ML estimates for possibly hypothetical materials (not calculations)

PbSi2O6 (C2/m), interstitial Si; ML-DD-RSH-CAM (remark: further charges may be stable); E(+1/0) - E_VBM 3.60 eV
Sr3GeO5 (I4cm, #108), bromine dopant on an oxygen site; ML-DFT-HSE06 (remark: further charges may be stable); E(+1/0) - E_VBM 4.16 eV
C7H14Br2O3 (Pmn21), C vacancy; ML-DD-RSH-CAM (remark: further charges may be stable); E(+1/0) - E_VBM 1.87 eV
Ba4ZnS5 (R3m, #160), rubidium dopant on a barium site; ML-DD-RSH-CAM (remark: further charges may be stable); E(+1/0) - E_VBM 0.66 eV
Mg2TeSe (Cm, #8), iodine dopant on a tellurium site; ML-DD-RSH-CAM (remark: further charges may be stable); E(+1/0) - E_VBM 3.59 eV
Sr2SiSe4 (Ama2, #40), selenium vacancy; ML-DFT-HSE06 (remark: further charges may be stable); E(+1/0) - E_VBM 1.32 eV
CuZnGaS3 (I212121, #24), sulfur vacancy; ML-r2SCAN with HSE06 band edges (remark: further charges may be stable); E(+1/0) - E_VBM 0.54 eV
LaY7O12 (C2/c, #15), iron dopant on an yttrium site; ML-r2SCAN with HSE06 band edges (remark: further charges may be stable); E(+1/0) - E_VBM 1.27 eV
NaPrTe2 (Fd-3m), Zr on Na's site; ML-r2SCAN+rVV10 with HSE06 band edges (remark: further charges may be stable; 4f levels left out); E(+1/0) - E_VBM 1.56 eV
Sr2ZrTiO6 (Fm-3m, #225), hydrogen interstitial; ML-DFT-HSE06 (remark: further charges may be stable); E(+1/0) - E_VBM 3.82 eV
V5ZnP12O42 (Fmm2, #42), platinum dopant on a vanadium site; ML-r2SCAN with HSE06 band edges (remark: further charges may be stable); E(+1/0) - E_VBM 0.60 eV
CsScTe2 (I-42d, #122), native tellurium interstitial; ML-DD-RSH-CAM (remark: further charges may be stable); E(+1/0) - E_VBM 0.70 eV
Ba4MgSi2N6 (Fddd), Si on Mg's site; ML-r2SCAN with HSE06 band edges (remark: further charges may be stable); E(+1/0) - E_VBM 1.85 eV
LuTaO4 (I41/a), Mo on Ta's site; ML-DFT-HSE06 (remark: further charges may be stable); E(+1/0) - E_VBM 3.35 eV
Ca2SiO4 (dicalcium silicate) (P21/c, #14), lanthanum dopant on a calcium site; ML-r2SCAN with HSE06 band edges (remark: further charges may be stable); E(+1/0) - E_VBM 5.93 eV
LaYV2O8 (R-3, #148), zirconium dopant on an yttrium site; ML-r2SCAN with HSE06 band edges (remark: further charges may be stable); E(+1/0) - E_VBM 3.85 eV